Estimates, from a fitted model

ML-estimated forbidden gap [eV]
tetragonal Zn0.15Cd0.85Ga2S4 (I-4) is 3.44
CoSbSe3 is 0.82
FeSbTe is 0.17
AgGe2LuS6 is 2.41
Ni4O9P2 is 4.73
Br24Er2Mo3 is 1.89
ScTlSe0.15S1.85 is 1.46
Cu1.95ZnSi0.0185Ge0.3515Sn0.64S4 is 1.69